At the ML-DFT (r2SCAN) level, Cs16Te7SO16F32 [P-3m1] shows an average electron effective mass of 2.02 m₀.
According to ML-DFT (r2SCAN), Zn4AgBRu2S10 [I-42m] has an average electron effective mass of 2.60 m₀.